However they are worded, all statements below give machine-learned estimates of the named method's results, not calculations or measurements. Some random noise has been added.

In this work, the pair dissociation energy (energy needed to split the neutral pair into isolated neutral defects) for HfZrO4 in which the O vacancy has captured B at an interstitial site at the surrogate HSE06 level is about 1.02 eV.
Applied to the Mo(110)/ZrN(110) (rock salt structure) junction incorporating P at a coverage of 0.33 ML (remark: this method has passed no lab check, and failed one on pairs that react), surrogate r2SCAN+rVV10 gives the relaxed separation work as 2.7 J/m².
What does surrogate r2SCAN give for the segregation energy (energy change on moving the dopant from inside the semiconductor to its most stable interface site) of interstitial Au placed at the La3In-on-Si(001) interface (remark: an idealized interface)? -3.6 eV.
With the surrogate r2SCAN+rVV10 functional, the separation energy per unit area (after relaxation, impurity kept on the side that minimizes the energy) for a layer of Sn(100) on a substrate of HfSi(210) (FeB structure) with 3.8 Zr atoms per square nanometre sandwiched between them (remark: this method has passed no lab check, and failed one on pairs that react) works out to 1.81 J/m2.
